ML-r2SCAN predicts that the AuSn/Cd2SeTe (001) metal-semiconductor junction has an interfacial energy of 0.52 J/m2.
ML-r2SCAN gives hexagonal Ca2Cu3SrPt4 [P-6m2, hexagonal] a modulus of elasticity in shear of 38.7 GPa.